Values estimated by a neural network for known or invented materials (not simulated directly)

[ML-HSE06] Mg3BeSe4 [I-42m], interstitial Mg (remark: further charges may be stable): transition level above valence band (+1/0) = 3.36 eV
[ML-r2SCAN+rVV10 with HSE06 band edges] ordered Mg0.25Cd0.25Zn0.5P [P2_1, No. 4], C-for-P substitution (C_P) (remark: further charges may be stable): transition level above valence band (+1/0) = 0.15 eV
[ML-HSE06] ordered In0.5Al0.5P [P-4m2, No. 115], Te-for-In substitution (Te_In) (remark: further charges may be stable): transition level above valence band (+1/0) = 1.64 eV
[ML-r2SCAN with HSE06 band edges] SrCa5O6 [C2/m], La on Sr's site (remark: further charges may be stable): transition level above valence band (+1/0) = 5.16 eV
[ML-r2SCAN with HSE06 band edges] NaZnP [P4/nmm, No. 129], vacant P site (Va_P) (remark: further charges may be stable): transition level above valence band (+1/0) = 1.22 eV
[ML-DD-RSH-CAM] ordered Hf0.5Ti0.5O2 [Cmmm, No. 65], H interstitial (H_i) (remark: further charges may be stable): transition level above valence band (+1/0) = 3.92 eV
[ML-r2SCAN+rVV10 with HSE06 band edges] Li3AsSe4 [Pmn2_1, No. 31], Se-on-Li antisite (Se_Li) (remark: further charges may be stable): transition level above valence band (+1/0) = 1.11 eV
[ML-r2SCAN with HSE06 band edges] YTaO4 [C2/c], N on O's site (remark: further charges may be stable): transition level above valence band (+1/0) = 1.75 eV
[ML-DD-RSH-CAM] BaZn3Se4 [P-43m], Mn on Zn's site (remark: further charges may be stable): transition level above valence band (+1/0) = 0.18 eV
[ML-DD-RSH-CAM] C6H6NCuO3Se [P2_1/c, No. 14], vacant C site (Va_C) (remark: further charges may be stable): transition level above valence band (+1/0) = 0.78 eV
[ML-r2SCAN with HSE06 band edges] MgSnN2 [I-42d], C on N's site (remark: further charges may be stable): transition level above valence band (+1/0) = 0.61 eV
[ML-r2SCAN+rVV10 with HSE06 band edges] GeTe [Pnma, No. 62], F-for-Te substitution (F_Te) (remark: further charges may be stable): transition level above valence band (+1/0) = 0.40 eV